Calculated results with some random noise added

| formula | space group | case | theory | remark | result |
|---|---|---|---|---|---|
| BN | F-43m | C on N's site next to C on N's site | approximate HSE06 | - | transition level above valence band (+1/0) 0.14 eV |
| Hf0.5Zr0.5O2 in hafnia's polar orthorhombic form, with Hf and Zr in alternate (001) planes | - | nearest-neighbour configuration of a single Al atom replacing Hf and La substituting for Zr | approximate HSE06 | Al_Hf–La_Zr can rearrange into a lower defect | binding energy of the -2 complex 0.29 eV |
| C | Fd-3m | Ge at a C site next to a vacancy on the C site | approximate HSE06 | - | transition level above valence band (0/-1) 1.91 eV |
| hafnon, HfSiO4 | - | vacancy left by a missing Hf atom in the first coordination shell of Si on the Hf sublattice | approximate HSE06 | the host may rearrange around Si_Hf–v_Hf(+2); the host may rearrange around Si_Hf–v_Hf(+1) | transition level above valence band (+2/+1) 0.71 eV |